Estimated by a model fitted to DFT

Compound	Space group	System	Method	Result
AlAs	-	As-site P with an adjacent As vacancy with charge +1, zinc-blende	ML-predicted r2SCAN	rate-limiting migration barrier 2.53 eV
HfSiO4	-	interstitial Te atom in the +2 charge state, zircon-type	surrogate r2SCAN	hopping barrier for long-range diffusion 0.9 eV
polar orthorhombic HfO2	-	vacancy-mediated Se_O (V_O partner), q = 0	ML-estimated r2SCAN	migration barrier 2.99 eV
ZrO2	P42/nmc	migration of interstitial Mo, tetragonal, charge +3	ML-estimated HSE06	energy barrier for diffusion (excluding formation) 2.65 eV
ZnSe	F-43m	Sn on interstitial sites carrying total charge 0, zinc-blende	ML-estimated HSE06	rate-limiting migration barrier 0.75 eV
Al2O3	R-3c	Ni migration by the vacancy mechanism, corundum, on Al's site, paired with a vacancy of Al, charge -3	ML-HSE06	activation energy for migration 2.28 eV
Cu2O	Pn-3m	Ge migration by the interstitial mechanism, cuprite, charge +4	ML-estimated r2SCAN	activation energy for migration 1.02 eV
ZnTe	-	As(i), q = -1, zinc-blende	ML-r2SCAN	migration barrier 0.59 eV
C	Fd-3m	As on C moving with a neighbouring V_C carrying total charge +2, diamond-cubic	ML-r2SCAN	hopping barrier for long-range diffusion 8.84 eV
GeO2	-	Ca_int with charge +2, rutile	ML-estimated HSE06	activation energy for migration 0.66 eV
zinc-blende CdTe	-	He in interstitial configuration in the 0 charge state	surrogate r2SCAN	migration enthalpy 0.55 eV
InP	F-43m	N migration by the interstitial mechanism, zinc-blende, charge -1	estimated r2SCAN	migration enthalpy 1.55 eV
SiC	P63mc	vacancy-mediated Cu_Si (V_Si partner), q = +1, 4H	ML-predicted r2SCAN	migration barrier 4.05 eV
zinc-blende ZnS	-	Al_int with charge +1	surrogate HSE06	rate-limiting migration barrier 1.07 eV
MgO	Fm-3m	Nb interstitial carrying total charge +3, rock-salt	ML-estimated r2SCAN	hopping barrier for long-range diffusion 1.95 eV
SiGe	F-43m	migration of interstitial Co, ordered zinc-blende, charge +1	estimated r2SCAN	migration enthalpy 0.59 eV
Ru	P63/mmc	C(Ru) diffusing via V(Ru), hcp	ML-r2SCAN	migration enthalpy 1.59 eV
crystalline InGaZnO4, with Ga and Zn ordered in rows	-	Mn_i with charge +1	ML-r2SCAN	migration barrier 0.58 eV
bixbyite Sc2O3	-	interstitially diffusing Fe with charge +1	ML-predicted r2SCAN	long-range migration barrier 1.08 eV
LiTaO3	R3c	sulfur migration by the vacancy mechanism, rhombohedral, on O's site, paired with a vacancy of O, charge +2	ML-estimated HSE06	rate-limiting migration barrier 2.05 eV
Al	-	Fe(Al) diffusing via V(Al), fcc	ML-estimated r2SCAN	migration barrier 1.1 eV
SnO	P4/nmm	C on the O site paired with a O vacancy in the +2 charge state, tetragonal	ML-predicted r2SCAN	migration barrier 1.4 eV
TiO2	I41/amd	migration of interstitial Sb, anatase, charge -1	ML-predicted r2SCAN	migration barrier 1.03 eV
ZrSiO4	I41/amd	C interstitial [-2], zircon-type	ML-estimated r2SCAN	migration barrier 1.29 eV